Estimated by a model fitted to DFT

crystal, system, functional, pairing energy for (Br_O–Be_i) (q = +5) from Br_O (q = +3) + Be_i (q = +2) (isolated defects minus complex) [eV]
monoclinic HfO2, Be_i–Br_O complex, ML-HSE, -1.04